Rough figures, taken from calculations and perturbed at random.

Method: approximate r²SCAN+rVV10; property: ideal work of separation; structure: orthorhombic Zn2SnO4(100) [spinel (110)] on top of cubic Mg2Si(110); value: about 2.19 J/m².
With the approximate r2SCAN functional, the Em (3D) for Au_i migration in zinc-blende boron arsenide (singly positive) works out to 0.83 eV.
Turning to Al0.625Ga0.375N/Al0.0625Ga0.9375N on Al0.0625Ga0.9375N(0001), the approximate HSE06+SOC conduction-band offset (Al0.0625Ga0.9375N minus Al0.625Ga0.375N) amounts to -0.47 eV.
Approximate HSE06 energy of segregation to the interface from within In0.5Ga0.5As for Te substituting for As or P at the In0.5Ga0.5As/InP(001) interface (impurity sheet density 1.43×10¹⁴ cm⁻²): -0.02 eV.
Based on approximate HSE06+SOC, the valence-band offset (AlAs0.3125Sb0.6875 minus AlSb) for the AlSb0.6875As0.3125/AlSb heterojunction on InAs(110) is estimated at about -0.17 eV.
The metastable (0/-1) acceptor level above the valence band for Cl on the Te site (ClTe) in zinc telluride (ZnTe) (F-43m) (remark: the host may rearrange around Cl_Te(-1)), according to approximate HSE06, is 1.4 eV.
For a Si–vacancy defect pair (SiAl–VAl) in 2H-aluminum nitride (remark: v_Al can rearrange into a lower defect), approximate HSE06 gives the Eb (energy cost of separating the pair) for (Si_Al-V_Al)^{×} formed from Si_Al^{•} + V_Al′ as about 0.84 eV.
For the diffusivity activation energy EA of vacancy-assisted diffusion of substitutional Mo on Cu sites in fcc copper, approximate r2SCAN yields 1.73 eV.
For the ideal work of separation of rhombohedral IrF3(11-20) on top of tetragonal MgF2(101), approximate r²SCAN+rVV10 yields 2.12 J/m².
The conduction-band offset (ZrSeS minus HfSSe) that approximate r²SCAN+rVV10 with HSE06 band edges assigns to ZrSeS on HfSSe is about -0.22 eV.
Based on approximate HSE06, the change in the band discontinuities (Si0.75Ge0.25 minus silicon) for interstitial oxygen at the interface of Si0.75Ge0.25 grown on (110)-oriented silicon (impurity sheet density 1.19×10¹⁴ cm⁻²) (remark: the alloy is an ordered stand-in) is estimated at 0.0 eV.
In the case of substitutional As on Si site 1 of plane 1, with 4 Si nearest neighbors, in sample 4 of an amorphous Y0.33Si0.67 contact to Si, the ΦBn shift from approximate r²SCAN (VASP, relaxed) is -0.27 eV.
For substitutional Bi on Ge or Si sites at the Si0.5Ge0.5/Ge(001) interface (impurity sheet density 1.55×10¹⁴ cm⁻²) (remark: the alloy is an ordered stand-in), the impurity energy at the interface relative to the Ge interior at the approximate HSE06 level of theory is -0.08 eV.
The approximate r2SCAN value of the migration barrier along [0 1 0] for vacancy-assisted diffusion of substitutional Sc on Al sites in θ-aluminum oxide (triply negative) is 2.85 eV.
